compound, space group, theory, ħω_p [eV]
YTa2Al4, I4/mmm, ML-DFT-r2SCAN, 3.78
Mg2Pd4In3Sn, P-4m2, ML-DFT-r2SCAN, 5.75
Sc5In2Al, I4/mmm, ML-DFT-r2SCAN, 2.66
LaPd5In2, Immm, ML-DFT-r2SCAN, 4.12
DyFe2Al2B, P4/mmm, ML-DFT-r2SCAN, 2.45
LaY15Sc4, P4/mmm, ML-DFT-r2SCAN, 1.93
Hf6ZrNbIr6Ru4, Fmm2, ML-DFT-r2SCAN, 3.95
Ba6GaP2Se3, C2/m, ML-DFT-r2SCAN, 1.17
AlCuSnPd4Au, R3m, ML-r2SCAN+rVV10, 6.49
Y3Zn3In12Si3Au8, C2/m, ML-DFT-r2SCAN, 3.79
SnV3Te8, R-3m, ML-r2SCAN+rVV10, 1.89
YPt2AlGa, I-4m2, ML-DFT-r2SCAN, 5.80
La4GeSbP, Cmcm, ML-r2SCAN+rVV10, 1.99
FePtPd6, P4/mmm, ML-DFT-r2SCAN, 5.44
BaRhZn2, Cmcm, ML-DFT-r2SCAN, 3.80
NdCr2Ge2, I4/mmm, ML-DFT-r2SCAN, 2.85
V10Pt6Se, P-31m, ML-DFT-r2SCAN, 2.09
La4RhN, C2/c, ML-DFT-r2SCAN, 2.01
Eu2PtH7, C2/c, ML-DFT-r2SCAN, 0.53
TiGe, P2_13, ML-DFT-r2SCAN, 3.20
Y7In3N2, Cmmm, ML-r2SCAN+rVV10, 2.19
Ba4Nb3VO12, Im-3m, ML-r2SCAN+U, 2.06
Er3TiO, Pnma, ML-DFT-r2SCAN, 1.51
Mn3ZnCu4Ni6Rh18, F-43m, ML-DFT-r2SCAN, 3.82
Sr2MgSn3Au10, P42/nnm, ML-DFT-r2SCAN, 4.65
Pd3Sb2Ca4, C2/m, ML-DFT-r2SCAN, 2.59
La2Y15In3Ag7Sn14, Pm, ML-DFT-r2SCAN, 1.74
ScZrRuAl, P4mm, ML-DFT-r2SCAN, 2.36
ScNi2Zn3, P6/mmm, ML-DFT-r2SCAN, 5.04
BaIn2As2, R-3m, ML-r2SCAN+rVV10, 0.63
CaInNi2, Amm2, ML-DFT-r2SCAN, 4.15
Sb8Te9, R-3m, ML-DFT-r2SCAN, 0.56